ML estimates for real and hypothetical materials (not simulated directly):

Task: estimate the ML model of a dielectric-dependent hybrid + SOC result for the β-Ga2O3/β-Al1.25In0.5Ga0.25O3 heterojunction, coherently strained to (−201)-oriented β-Al0.25Ga1.75O3 (remark: this method failed a lab check).
Answer: electron barrier from the first layer into the second layer 0.60 eV